Machine-learning estimates, not calculations

the K(110)–Y-terminated YB₂(0001) (aluminium diboride structure) interface was studied in estimated r2SCAN+rVV10 (remark: this method has passed no lab check, and failed one on pairs that react), where its separation work equals 0.58 J/m². Im3̄m W(110) grown on F4̄3m BeTe(110) was studied in estimated r2SCAN+rVV10 (remark: this method failed a lab check: work of separation), where its ideal work of separation (W_sep) equals 2.16 J/m².